Rough figures, taken from calculations and perturbed at random

We ran approximate r2SCAN on In_i migration in monoclinic hafnium oxide (space group P2_1/c) (3+ charge state) and found that its 2D migration barrier in the (-1 0 2) plane is 1.88 eV.